The following values are all machine-learning estimates of the named functional's results, rather than calculations or measurements. Some random noise has been added.

For a system consisting of the Co(0001)-on-sinoite-structured Si₂N₂O(110) interface carrying an amount of N equivalent to 1/3 ML (remark: this method failed its lab check), the surrogate r²SCAN+rVV10 work of separation after relaxation is about 1.51 J/m2.
For Mg(0001) bonded to W-ended CuAl2-structured W₂B(001) with 10.3 H atoms per square nanometre in between (remark: not checked against measurements), the interfacial work of separation expected from surrogate DFT-r2SCAN is 1.70 J/m2.
For reference, the surrogate r²SCAN+rVV10 impurity-modified work of separation for an interface holding H impurities at 7.5e14 cm⁻² between Rh(111) and Sr-ended orthorhombic perovskite-structured SrHfO₃(101) (remark: this method failed a lab check: a work of adhesion's change between two substrates) is about 0.9 J/m2.
For the Bi(0001)-on-CuAl2-structured Ta₂Si(101) interface carrying N at a dose of 1.1e15 cm^-2 (remark: not checked against measurements), the relaxed film-substrate work of separation at the surrogate DFT-r2SCAN level of theory is 0.17 J/m2.
Surrogate DFT-r2SCAN film-substrate work of separation (including relaxation, with the impurity remaining on the surface where it is more stable) for the K(110)/FeB-structured TiSi(001) stack with a sheet density of 9.9e14 Si atoms per cm² between the layers (remark: not checked against measurements): 1.0 J/m2.
If surrogate r²SCAN+rVV10 is used for TiAl-ended antiperovskite-structured Ti₃AlN(111) covered first with 13.7 atoms of N per square nanometre and then with Nb(110) (remark: this method has passed no lab check, and failed one on pairs that react), the resulting relaxed adhesion energy (work per area to split the interface, minimized over which surface keeps the impurity) is 4.3 J/m2.
Using surrogate DFT-r2SCAN, we find that the work of separation (relaxed separated slabs minus the joined interface, per unit area, with the impurity on its preferred side) for an interface holding 1.2e15 Mg atoms per square centimetre between Rh(111) and rock salt-structured LiF(110) (remark: not checked against measurements) is about 0.52 J/m2.
With exchange and correlation described by surrogate DFT-r2SCAN, the relaxed work of separation (cost per unit area of detaching the film, with the impurity on the more favourable face) for Cr(110) on anti-CdI2-structured Ta₂C(0001) with F at a coverage of 0.62 ML trapped beneath the film (remark: not checked against measurements) is 1.1 J/m2.
Our surrogate DFT-r2SCAN estimate of the work of separation for Bi(0001)/anti-rutile-structured Ti₂N(111) with O at 2.3 atoms per nm² between film and substrate (remark: not checked against measurements) is 0.55 J/m2.
The surrogate r²SCAN+rVV10 value of the relaxed separation work for the Pd(001)/rutile-structured IrO₂(110) stack with 8.0 atoms/nm² of H between the layers (remark: this method has passed no lab check, and failed one on pairs that react) is about 1.6 J/m2.
[surrogate r²SCAN+rVV10] The work of separation for Ta(110) bonded to Mn5Si3-structured Ti₅Si₃(10-10) with 9.2 atoms/nm² of N in between (remark: this method has passed no lab check, and failed one on pairs that react) is 3.8 J/m2.
The surrogate DFT-r2SCAN value of the interfacial work of separation for the NiAl(110)/WSi-ended W5Si3-structured W₅Si₃(110) interface after the addition of F impurities at 1.4e15 cm⁻² (remark: not checked against measurements) is 0.2 J/m2.
Next is Al-ended 211 MAX-structured Ti₂AlC(0001) coated with Pb(111), with 11.0 H atoms per square nanometre at the boundary (remark: not checked against measurements), where surrogate DFT-r2SCAN puts the relaxed work of separation (impurity left on the energetically preferred surface) at 0.6 J/m2.
As for an overlayer of Pb(111) on ruthenium diboride-structured RuB₂(110) with B at 7.3 atoms per nm² at the buried interface (remark: not checked against measurements), the work of separation after relaxation with surrogate DFT-r2SCAN comes out at 1.0 J/m2.
